Rough figures, taken from calculations and perturbed at random

approximate DFT-HSE06 run on β-gallium oxide, indium replacing gallium neighboring aluminum replacing gallium finished: binding energy (positive if they attract) (Fermi level at the host's own trapped hole's level) = 0.09 eV